Values estimated by a neural network for real and hypothetical materials:

Formula	Symmetry	System	Theory	Remark	Result
largely disordered Tl3Ti–a-HfO2 interface	-	-	ML-DFT-r2SCAN	a learned potential made the glass	ideal work of separation with unrelaxed surfaces 1.29 J/m2
LiCaP	Pnma	-	ML-DFT-r2SCAN	-	high-frequency dielectric constant ε∞ (r2SCAN) 7.14
CdSe/In0.4375Ga0.5625As0.3125Sb0.6875 on GaAs(001)	-	-	ML-HSE06+SOC	this method failed a lab check	valence band offset of CdSe with respect to In0.4375Ga0.5625As0.3125Sb0.6875 -1.53 eV
monoclinic BeSrRb2H6	P21/m	-	ML-DFT-HSE06	-	estimated energy band gap 4.51 eV
Ba2Bi2S5	P21/m	(100) surface	ML-DFT-r2SCAN	-	VBM depth below vacuum 5.37 eV
amorphous Y42Nb38Ti20 oxide	-	-	ML-r2SCAN with HSE06's shift	a learned potential made the glass; this method failed a lab check	estimated Tauc gap 4.38 eV
tetragonal Nb5As4	I4/m	-	ML-DFT-r2SCAN	-	K0 131 GPa
orthorhombic TiHgS3	Pnma	-	ML-DFT-r2SCAN	-	electron band mass 1.09 m0